ML estimates (not simulated directly):

With ML-DFT-r2SCAN, we obtain for GeY₅C₆ (P6₃/mcm, #193) a volume per atom of 15.7 A^3/atom.

With ML-DFT-r2SCAN, we obtain for Lu₂CaHfO₆ (P2₁/c, #14) a volume per atom of 13.0 A^3/atom.

Calculations on ISbTe₂ (P-3m1, #164) with ML-r²SCAN+rVV10 yield a volume per atom of 36.2 A^3/atom.

Calculations on MgAuGe (P2₁3, #198) with ML-DFT-r2SCAN yield a volume per atom of 19.2 A^3/atom.